Estimates, from a fitted model

Columns: ML-estimated ΔH_f [eV/atom]; ML-estimated average atomic volume [Å³]
Sn3Co, -0.11, 20.8
Al2PdO4, -2.6, 10.03
Pb3Li5, -0.35, 20.2
Ba0.4Sr0.6I2, -2.0, 42.6
RbCo4B3O9, -2.0, 11.68
PtNi2Ti [No. 225], -0.63, 12.71
Al3N5, -1.0, 9.23
H9PrN3I3, -0.69, 17.08